{"formula": "a-Si7Se56S37 (at.%)", "xc": "an ML model of a learned potential", "mass density (ρ) [g/cc]": 3.12}